Rough figures, taken from calculations and perturbed at random.

The entry for the β-Ga2O3(-201)/Ti2N interface (remark: this method failed its lab check) records the approximate r²SCAN with HSE06 band edges φ_Bp as 5.0 eV.
For the E_c − ε(0/1-) of the gallium–gallium complex (Ga_Ge–Ga_Ge) in diamond-cubic Ge (Fd-3m) (remark: Ga_Ge–Ga_Ge(0) may not be converged; Ga_Ge–Ga_Ge(-1) may not be converged), approximate HSE06 yields about 0.22 eV.
According to approximate r²SCAN (VASP, relaxed), the change in electron barrier height (ΔΦ_B,n) for S_Ge at the a-Ti0.50(Si,Ge)0.50/Si0.5Ge0.5 interface (layer 1, site 3, neighbors: 3 Ti + 2 Ge + 1 Si, sample 2) equals about 0.10 eV.
Evaluating the energy per unit area to separate the interface into unrelaxed slabs for monolayer ZrSe2 on Cu(111) with approximate r²SCAN+rVV10 gives 0.3 J m⁻².
Based on approximate r²SCAN (VASP, on a learned potential's structure, cutoff ev: 450, mesh ang: 32, semicore: True), the segregation energy per defect for W Σ3(112) GB + C_i (site 1, 2× cell) is estimated at -1.7 eV.
Property: ε(2+/1+) − E_v; system: interstitial N in monoclinic HfO2 (P21/c) (remark: N_i can rearrange into a lower defect); approximate r²SCAN value: about 1.2 eV.
Based on approximate r²SCAN, the lowest total energy found for defects 4.78 Å apart minus that of the nearest pair in the +1 charge state for the arsenic–beryllium complex (As_B–Be_B) in cubic BAs (F-43m) is estimated at 0.37 eV.
The approximate r²SCAN+rVV10 with HSE06 band edges value of the CBO (BAs − GaF3) for F-43m BAs(110) on R-3c GaF3(01-12) is -0.41 eV.
In the approximate r²SCAN description of the niobium–vacancy complex (Nb_Hf–V_O) in monoclinic HfO2 (P2_1/c), the lowest total energy found for defects 3.73 Å apart minus that of the nearest pair in the +3 charge state is about -0.22 eV.
Here the ε(2+/0) − E_v for the magnesium–sulfur complex (Mg_Hf–S_O) in monoclinic HfO2 (P2_1/c) is given by approximate PBE0 as 3.00 eV.
In the approximate HSE06 description of interstitial Cu at the In0.5Al0.5As/In0.5Ga0.5As(001) interface (areal density 1.44 × 10¹⁴ cm⁻²), the E_seg (relative to bulk In0.5Al0.5As) is 0.0 eV.
With the approximate r²SCAN+rVV10 functional, the work of interfacial separation for Cr5B3(001) on top of Bi2OS2(001) (remark: this method failed a lab check: work of separation) works out to about 3.3 J m⁻².
Method: approximate HSE06; property: pairing energy (N_O′ + H_i^{•} ⇌ (N_O-H_i)^{×}, positive = bound); structure: the nitrogen–hydrogen complex (N_O–H_i) in o-HfO2 (Pca2_1); value: 1.27 eV.
